A fitted model's guesses (not calculations):

Compound & Method & Remark & Conduction band offset ΔE$_{c}$ (positive if lower in KTa$_{0.75}$Sb$_{0.25}$O$_{3}$) [eV] \\
\hline
KTa$_{0.75}$Sb$_{0.25}$O$_{3}$/BaHf$_{0.5}$Sn$_{0.5}$O$_{3}$ grown on BaTiO$_{3}$(001) & an ML model of a dielectric-dependent hybrid + SOC & this method failed a lab check & 2.76 \\